Estimates, from a fitted model

# ML-estimated bulk modulus [GPa]; ML-estimated volume per atom [Å³]
OSe = 19, 18.76
CdFe2Se4 = 36, 23.4
SrAg2MgV2O8 = 90, 13.21
BaZnTeO = 49, 24.8
Cr3Fe3PdAu3 = 150, 14.49
NaTbO2 = 90, 14.04
BaSi3GeO9 (space group #188) = 130, 13.05
SrMnN2 = 100, 14.25